Calculated results with some random noise added

fcc Al, diffusion of aluminum-site silver via aluminum vacancies / approximate DFT-r2SCAN / migration barrier for 3D percolation 0.57 eV
corundum Al₂O₃, diffusion of oxygen-site sulfur via oxygen vacancies, neutral charge state / approximate DFT-HSE06 (remark: At the highest saddle the closed shell isn't the lowest electronic state) / migration energy in the (0 0 1) plane 5.23 eV
C (Fd3̄m), Be_C-N_C associate / approximate DFT-HSE06 / transition level ε(0/-) measured from the VBM 1.13 eV
2H-WSe₂, Re_W defect / approximate DFT-HSE06 (remark: the donor level of Re_W is probably too deep) / transition level ε(+/0) measured from the VBM 1.13 eV
polar orthorhombic HfO₂, arsenic interstitial migration, 1- charge state / approximate DFT-r2SCAN / migration energy (E_m) parallel to [1 0 0] 0.27 eV
zinc-blende BAs, titanium interstitial migration, neutral charge state, unpaired electrons: 2 / approximate DFT-HSE06 / migration barrier for 3D percolation 3 eV
zinc-blende GaSb (F4̄3m), Ga_Sb-Hᵢ associate / approximate DFT-HSE06 (remark: Ga_Sb(0) may not be converged) / pair binding energy (positive = bound) for p-type limit, E_F = E_v 1.08 eV
β-Ga₂O₃, antimony interstitial migration, 3+ charge state / approximate DFT-r2SCAN / migration energy (E_m) parallel to [0 1 0] 0.77 eV
In2O3 (Ia-3), W migration by the interstitial mechanism, bixbyite, charge +6 / approximate DFT-r2SCAN (remark: r2SCAN's barrier changed by -1.14 eV from the smaller supercell to the larger, so it may not be converged in the cell's size; In r2SCAN a form with the displaced host atom further from the guest, or the host further rearranged, lies up to 1.2 eV below the lowest compact form) / migration barrier for 3D percolation 1.92 eV
ordered crystalline InGaZnO₄, silver interstitial migration, 1+ charge state / approximate DFT-r2SCAN / migration energy (E_m) parallel to [0 1 0] 0.25 eV
BN (F4̄3m), Be_B-Be_B associate / approximate DFT-HSE06 / pair binding energy (positive = bound) for (Be_B-Be_B)²⁻ formed from Be_B⁻ + Be_B⁻ -0.82 eV
zinc-blende ZnS, tantalum interstitial migration, 2+ charge state, unpaired electrons: 3 / approximate DFT-r2SCAN (remark: If the spin changes on the way, to 1 unpaired electrons, the barrier in r2SCAN could be as low as 1.21 eV; If the spin changes on the way, to 1 unpaired electrons, the barrier in HSE06 could be as low as 1.48 eV) / migration barrier for 3D percolation 1.82 eV
zinc-blende GaAs, Si_Ga-Vac_As associate / approximate DFT-HSE06 (remark: Si_Ga–v_As(-1) can rearrange into a lower defect; Si_Ga–v_As(-2) can rearrange into a lower defect; Si_Ga–v_As can rearrange into a lower defect; at or just beyond a band edge in HSE06) / transition level ε(-/2-) measured from the VBM 1.93 eV
HfZrO4 (Pc), Ga on Hf's site next to Y on Hf's site, an ordered alloy / approximate DFT-HSE06 (remark: the host may rearrange around Ga_Hf–Y_Hf(+2); the host may rearrange around Ga_Hf–Y_Hf(+1)) / transition level ε(2+/+) measured from the VBM -0.04 eV
rhombohedral perovskite LaAlO₃, F_O-Vac_O associate / approximate DFT-HSE06 / transition level ε(2+/+) measured from the VBM 4.31 eV
rutile SnO₂, manganese interstitial migration, 3+ charge state, unpaired electrons: 4 / approximate DFT-r2SCAN / migration energy (E_m) parallel to [0 0 1] 0.6 eV
wurtzite AlN (P63mc), Be on Al's site next to Ge on Al's site / approximate DFT-HSE06 / transition level ε(+/0) measured down from the CBM 5.57 eV
low quartz (SiO₂), S_O-Vac_Si associate / approximate DFT-HSE06 / pair binding energy (positive = bound) for neutral defects 6.94 eV
4H-SiC, B_C-Si_C associate / approximate DFT-HSE06 / pair binding energy (positive = bound) for neutral defects 0.79 eV
rutile GeO₂ (P4₂/mnm), Al_Ge-Ga_Ge associate / approximate DFT-HSE06 (remark: the host may rearrange around Al_Ge–Ga_Ge(+1)) / pair binding energy (positive = bound) for (Al_Ge-Ga_Ge)⁺ formed from Al_Ge⁰ + Ga_Ge⁰ + h⁺ 0.51 eV
wurtzite GaN (P6₃mc), Mg_Ga-Vac_Ga associate / approximate DFT-HSE06 (remark: the host may rearrange around Mg_Ga–v_Ga(0); Mg_Ga–v_Ga can rearrange into a lower defect) / transition level ε(0/-) measured from the VBM 0.85 eV
diamond cubic Si (Fd-3m), vacancy of Si next to interstitial F / approximate DFT-HSE06 / pair binding energy (positive = bound) for p-type limit, E_F = E_v 1.84 eV
hexagonal La₂O₃, Hf_La-Vac_La associate / approximate DFT-HSE06 (remark: Hf_La–v_La(-4) may not be converged) / pair binding energy (positive = bound) for (Hf_La-Vac_La)⁴⁻ formed from Hf_La⁻ + Vac_La³⁻ 0.42 eV
cubic Sc₂O₃ (Ia3̄), Mg_Sc-Mg_Sc associate / approximate DFT-HSE06 / pair binding energy (positive = bound) for neutral defects 0.61 eV